| formula | space group | method | result |
|---|---|---|---|
| KLiPuSe3 | Cmcm | ML-r2SCAN+rVV10 | hole effective mass 1.9 m₀ |
| Mg₂PbTiO₆ | #14 | ML-r2SCAN, averaged at 300 K, over all directions | mean hole effective mass m_h* 2.9 m₀ |
| HfTi₂O₆ | #1 | ML-DFT-r2SCAN | hole effective mass 3 m₀ |
| LaPtI | #164 | ML-r2SCAN+rVV10 | hole effective mass 1.4 m₀ |
| WS₄ | #61 | ML-r2SCAN+rVV10 | hole effective mass 1.4 m₀ |
| PdSe₄S₂Br₂ | #2 | ML-r2SCAN+rVV10 | hole effective mass 1.6 m₀ |
| Tl₂SIF₃ | #31 | ML-r2SCAN+rVV10 | hole effective mass 0.9 m₀ |
| YZrAsS₅ | #4 | ML-r2SCAN+rVV10 | hole effective mass 1.1 m₀ |
| Ca2BiNiO6 | C2/m | ML-r2SCAN+U | hole effective mass 1.9 m₀ |
| Ca₂WO₃(SO₄) | #8 | ML-r2SCAN+U | hole effective mass 8 m₀ |
| AgP₃S₅ | #12 | ML-DFT-r2SCAN | hole effective mass 0.9 m₀ |
| Al4Si3O12 | C2/m | ML-DFT-r2SCAN | hole effective mass 4 m₀ |